Surrogate-model predictions

Compound & Functional & Remark & Work of separation [J/m²] \\
\hline
monoclinic TaSe$_3$ (10-2) grown on rhombohedral KErS$_2$ (0001) & ML-predicted r²SCAN+rVV10 & this method failed a lab check: work of separation & 0.37 \\
tetragonal Ni$_3$P (110) grown on orthorhombic RuSb$_2$ (010) & ML-predicted r²SCAN+rVV10 & this method failed a lab check: work of separation & 2.02 \\
C2/m Zn2V2O7(110) on I4/mcm SrS2(112) & ML-predicted r²SCAN+rVV10 & - & 0.86 \\
cubic YN (100) grown on tetragonal K$_2$PdCl$_4$ (001) & ML-predicted r²SCAN+rVV10 & - & 0.48 \\
hexagonal TaSi$_2$ (10-10) grown on tetragonal ZnF$_2$ (100) & ML-predicted r²SCAN+rVV10 & this method failed a lab check: work of separation & 1.73 \\
cubic LuMg (111) grown on CsCl-type PrCd (111) & ML-predicted r²SCAN+rVV10 & - & 2.42 \\
delafossite PtCoO$_2$ (0001) grown on L10 MnPt (001) & ML-predicted r²SCAN+rVV10 & - & 5.78 \\
P63/mcm Sc5Si3(0001) on F-43m ZnS(111)A & ML-predicted r²SCAN+rVV10 & this method failed a lab check: work of separation & 2.3 \\
Fm-3m Rh(100) on R-3 BaSnF6(11-20) & ML-predicted r²SCAN+rVV10 & this method failed a lab check: work of separation & 0.45 \\
MAX-phase Ti$_2$GaN (10-11) grown on hexagonal Ti (10-11) & ML-predicted r²SCAN+rVV10 & - & 3.8 \\
P63/mmc Hf(10-11) on P-3m1 Ta2C(0001) & ML-predicted r²SCAN+rVV10 & - & 4.51 \\
orthorhombic Nb$_5$B$_6$ (010) grown on cubic AlP (110) & ML-predicted r²SCAN+rVV10 & this method failed a lab check: work of separation & 2.86 \\